Machine-learning estimates, not calculations

Q: What does ML-estimated HSE give for a phosphorus-on-nitrogen substitution adjacent to a sulfur-on-nitrogen substitution in beta-Si3N4 (P6_3/m, #176)?
A: The E_bind (positive if bound) for Fermi level at the valence band maximum is -0.66 eV.

Task: estimate the ML-predicted HSE result for substitutional boron adjacent to vanadium in an interstitial position in c-Si.
Answer: E_bind (positive if bound) for Fermi level at the valence band maximum 0.96 eV

Task: estimate the estimated HSE result for manganese in an interstitial position adjacent to vanadium in an interstitial position in HfSiO4 (I4_1/amd, #141).
Answer: E_bind (positive if bound) for neutral defects 1.22 eV

Q: What does ML-HSE give for La on Al's site next to interstitial Fe in alpha-Al2O3 (R-3c)?
A: The E_bind (positive if bound) for neutral defects is 0.32 eV.

Q: What does ML-HSE give for nitrogen in an interstitial position adjacent to nickel in an interstitial position in zinc-blende InP?
A: The E_bind (positive if bound) for neutral defects is 0.63 eV.

Task: estimate the estimated HSE result for a sodium-on-hafnium substitution adjacent to a silicon-on-hafnium substitution in monoclinic HfO2.
Answer: E_bind (positive if bound) for neutral defects 1.48 eV

Q: What does surrogate HSE give for an oxygen-on-carbon substitution adjacent to cobalt in an interstitial position in 4H-SiC (P6_3mc, #186)?
A: The E_bind (positive if bound) for O_C (q = 0) + Co_i (q = -1) → (O_C–Co_i) (q = -1) is 1.41 eV.

Task: estimate the ML-predicted HSE result for Ba on Ge's site next to interstitial F in rutile GeO2 (P42/mnm).
Answer: E_bind (positive if bound) for neutral defects 1.56 eV

Q: What does ML-predicted HSE give for a carbon-on-oxygen substitution adjacent to a tantalum-on-zirconium substitution in ZrSiO4 (I4_1/amd, #141)?
A: The E_bind (positive if bound) for C_O (q = -1) + Ta_Zr (q = +1) → (C_O–Ta_Zr) (q = 0) is 1.15 eV.

Q: What does ML-estimated HSE give for a boron-on-zinc substitution adjacent to a carbon-on-zinc substitution in zincite (ZnO)?
A: The E_bind (positive if bound) for B_Zn (q = +1) + C_Zn (q = 0) → (B_Zn–C_Zn) (q = +1) is 0.87 eV.

Q: What does ML-estimated HSE give for a calcium-on-lanthanum substitution adjacent to an indium-on-lanthanum substitution in A-La2O3?
A: The E_bind (positive if bound) for Ca_La (q = -1) + In_La (q = -2) → (Ca_La–In_La) (q = -3) is -0.05 eV.

Task: estimate the surrogate HSE result for Ga on S's site next to interstitial K in 2H-MoS2 (P63/mmc).
Answer: E_bind (positive if bound) for Fermi level at the valence band maximum -0.1 eV